Estimated by a model fitted to DFT

film of NbAs(001) on ThN(100)
functional: ML-estimated r2SCAN+rVV10
interface separation energy: 2.5 J/m2

film of TaMoN(001) on FeAl3Si2(001)
functional: ML-estimated r2SCAN+rVV10
interface separation energy: 2.24 J/m2

Fd-3m ZrW2(110) on R3c BiAlO3(11-20)
functional: ML-estimated r2SCAN+rVV10
remark: this method failed a lab check: work of separation
interface separation energy: 4.41 J/m2

Pm-3m TbMg(110) on Fm-3m TbN(100)
functional: ML-estimated r2SCAN+rVV10
remark: this method failed a lab check: work of separation
interface separation energy: 1.14 J/m2

Sb(0001) bonded to LaInO3(001) (orthorhombic perovskite type)
functional: ML-estimated r2SCAN+rVV10
remark: this method failed a lab check: a work of adhesion's change between two substrates
work of interfacial separation per unit area: 0.49 J/m2

Fm-3m Pt(100) on Fddd TiSi2(111)
functional: ML-estimated r2SCAN+rVV10
interface separation energy: 4.76 J/m2

film of ScGe2(010) on LaSn3(100)
functional: ML-estimated r2SCAN+rVV10
interface separation energy: 1.76 J/m2

film of TiSi(110) on TaAs(103)
functional: ML-estimated r2SCAN+rVV10
interface separation energy: 2.33 J/m2